{"compound": "Na₃O₇ScSi₂", "space_group": "Pnma, orthorhombic", "system": "Na on the Sc site", "method": "ML-r2SCAN with HSE06 band edges", "remark": "further charges may be stable", "charge-state transition level (0/-) referenced to the VBM [eV]": 1.5}
{"compound": "orthorhombic Ge₃Ru₂", "system": "Ge-site Ga", "method": "ML-r2SCAN with HSE06 band edges", "remark": "further charges may be stable", "charge-state transition level (0/-) referenced to the VBM [eV]": 0.0}
{"compound": "columbite-type magnesium niobate", "system": "O-site Sr", "method": "ML-r2SCAN with HSE06 band edges", "remark": "further charges may be stable", "charge-state transition level (0/-) referenced to the VBM [eV]": 3.9}
{"compound": "Ge₃S₂Se", "space_group": "P3m1, trigonal", "system": "S-site N", "method": "ML-r2SCAN+rVV10 with HSE06 band edges", "remark": "further charges may be stable", "charge-state transition level (0/-) referenced to the VBM [eV]": 0.0}